Machine-learning estimates, not calculations

* P-3m1 Sb2Te(0001) on I4/mmm Sr2ZnN2(001): estimated r²SCAN+rVV10 (remark: this method failed a lab check: work of separation) work of interfacial separation 0.55 J/m2
* CuAl<sub>2</sub>(110)/SiO<sub>2</sub>(110) (I-42d): estimated r²SCAN+rVV10 (remark: this method failed a lab check: work of separation) work of interfacial separation 1.76 J/m2
* Ca(111)/CuRhO<sub>2</sub>(10-14): estimated r²SCAN+rVV10 (remark: this method failed a lab check: work of separation) work of interfacial separation 4.53 J/m2
* BiO<sub>2</sub>(100)/c-BN(110): estimated r²SCAN+rVV10 work of interfacial separation 0.33 J/m2
* P-3m1 Co2AlSi2(0001) on P6422 TaSi2(10-11): estimated r²SCAN+rVV10 work of interfacial separation 3.11 J/m2
* LaCuO<sub>3</sub>(01-12)/Cr(100): estimated r²SCAN+rVV10 work of interfacial separation 6.05 J/m2
* PtSn<sub>2</sub>(110)/ZnSnSb<sub>2</sub>(110): estimated r²SCAN+rVV10 (remark: this method failed a lab check: work of separation) work of interfacial separation 1.04 J/m2
* Cu<sub>3</sub>Sn(001)/Mg(0001): estimated r²SCAN+rVV10 work of interfacial separation 1.6 J/m2
* HoAuSn(110)/hexagonal BN(0001): estimated r²SCAN+rVV10 work of interfacial separation 0.35 J/m2
* PrMg<sub>2</sub>(100)/V<sub>3</sub>B<sub>4</sub>(110): estimated r²SCAN+rVV10 work of interfacial separation 3.08 J/m2
* YNi<sub>2</sub>(110)/ZnSnAs<sub>2</sub>(110): estimated r²SCAN+rVV10 (remark: this method failed a lab check: work of separation) work of interfacial separation 2.49 J/m2
* FeNi<sub>3</sub>(110)/ferroelectric orthorhombic ZrO<sub>2</sub>(110): estimated r²SCAN+rVV10 (remark: this method failed a lab check: work of separation) work of interfacial separation 2.52 J/m2
* YH<sub>2</sub>(111)/ZrIr<sub>3</sub>(111): estimated r²SCAN+rVV10 work of interfacial separation 2.79 J/m2
* Pt3Sn(111) on LaOCl(001) (matlockite structure): estimated r²SCAN+rVV10 (remark: this method failed a lab check: a work of adhesion's change between two substrates) work of separation (WoS) 0.46 J/m2
* tetragonal YSi<sub>2</sub>(101)/Ag<sub>3</sub>Sn(001): estimated r²SCAN+rVV10 work of interfacial separation 1.68 J/m2
* Zn(0001) on Ta2O5(111) (B-type pentoxide structure): estimated r²SCAN+rVV10 (remark: this method failed a lab check: a work of adhesion's change between two substrates) work of separation (WoS) 0.41 J/m2
* Ir(100)/SnF<sub>3</sub>(100): estimated r²SCAN+rVV10 (remark: this method failed a lab check: work of separation) work of interfacial separation 0.73 J/m2
* Cu(001) bonded to WO<sub>3</sub>(010): estimated r²SCAN+rVV10 (remark: this method failed a lab check: a work of adhesion's change between two substrates) work of separation (WoS) 0.86 J/m2
* Fd-3m Lu2Sn2O7(110) on Pnma ScAlO3(100): estimated r²SCAN+rVV10 work of interfacial separation 1.47 J/m2
* Ti(0001) bonded to NiGe(011): estimated r²SCAN+rVV10 (remark: this method has passed no lab check, and failed one on pairs that react) work of separation (WoS) 3.8 J/m2
* TiO(20-1)/MgO(100): estimated r²SCAN+rVV10 (remark: this method failed a lab check: work of separation) work of interfacial separation 2.24 J/m2
* ZrB<sub>12</sub>(100)/HfSe<sub>3</sub>(101): estimated r²SCAN+rVV10 (remark: this method failed a lab check: work of separation) work of interfacial separation 1.3 J/m2
* Fm-3m NiSi2(111) on P-3m1 Ho2O2Se(0001): estimated r²SCAN+rVV10 (remark: this method failed a lab check: work of separation) work of interfacial separation 2.01 J/m2
* P21212 Pd7Se4(010) on R-3c RhF3(01-12): estimated r²SCAN+rVV10 (remark: this method failed a lab check: work of separation) work of interfacial separation 1.4 J/m2